Estimated by a model fitted to DFT

Crystal & Symmetry & Case & Theory & Remark & Result \\
\hline
rutile SnO2 & P42/mnm & Sb on Sn's site next to Si on Sn's site & surrogate hybrid DFT (HSE06) & shallow levels aren't counted & trap depth E_c − E_t (+2/+1) 2.68 eV \\
IGZO & P2/m & Ga-site Re next to vanadium in an interstitial position, modeled as an ordered alloy & estimated hybrid DFT (HSE06) & shallow levels aren't counted & trap depth E_c − E_t (+3/+2) 1.03 eV \\
CuAu-type InGaAs2 & - & Ga-site P next to Ga-site Ti, modeled as an ordered alloy & surrogate hybrid DFT (HSE06) & shallow levels aren't counted & trap depth E_c − E_t (+3/+1) 0.44 eV \\
cubic Y2O3 & Ia-3 & P on O's site next to interstitial F & ML-estimated hybrid DFT (HSE06) & shallow levels aren't counted & trap depth E_c − E_t (+4/+2) 3.6 eV \\
4H-silicon carbide & P63mc & Si-site Be next to Si-site O & estimated hybrid DFT (HSE06) & shallow levels aren't counted & trap depth E_c − E_t (0/-1) 1.56 eV \\
α-alumina & R-3c & Al-site Ta next to Al-site Ti & estimated hybrid DFT (HSE06) & shallow levels aren't counted & trap depth E_c − E_t (0/-1) 1.67 eV \\
β-Ga2O3 & C2/m & Te on O's site next to interstitial O & surrogate hybrid DFT (HSE06) & shallow levels aren't counted & trap depth E_c − E_t (+4/+3) 3.27 eV \\
ZB indium phosphide & - & In-site As next to In-site Sn & ML-estimated hybrid DFT (HSE06) & shallow levels aren't counted & trap depth E_c − E_t (+3/+2) 1.04 eV \\
monoclinic hafnium oxide & P21/c & O-site Si next to vanadium in an interstitial position & surrogate hybrid DFT (HSE06) & shallow levels aren't counted & trap depth E_c − E_t (0/-1) 2 eV \\
wurtzite beryllium oxide & P63mc & Be-site Li next to a vacancy on the Be sublattice & ML-predicted hybrid DFT (HSE06) & shallow levels aren't counted & trap depth E_c − E_t (-2/-3) 6.18 eV \\
rock-salt magnesium oxide & - & Mg-site Ge next to Mg-site Ti & ML-hybrid DFT (HSE06) & shallow levels aren't counted & trap depth E_c − E_t (+4/+3) 4.4 eV \\
zinc-blende gallium arsenide & - & As-on-Ga antisite next to Na in an interstitial position & ML-hybrid DFT (HSE06) & shallow levels aren't counted & trap depth E_c − E_t (+2/+1) 1.09 eV \\
HZO & Pc & O-site N next to Hf-site Na, modeled as an ordered alloy & ML-predicted hybrid DFT (HSE06) & shallow levels aren't counted & donor ionization energy (+1/0) 3.53 eV \\
ceria (CeO2) & Fm-3m & As on O's site next to interstitial H & surrogate hybrid DFT (HSE06) & shallow levels aren't counted & trap depth E_c − E_t (+4/+2) 1.98 eV \\